ML estimates for real and hypothetical materials (not first-principles results):

The V$_\text{N}^{0}$ defect in hexagonal Hf$_{2}$SnN (space group No. 194) (at the N-rich extreme) was studied in ML-DFT (r2SCAN), where its energy of formation equals 3.7 eV.